Crystal  Symmetry  Functional  Conduction-band effective mass [m_0]
Sr2GaB3Pb2O12  P1  ML-r2SCAN  0.61
InGeS2  Pbcn  ML-r2SCAN  0.51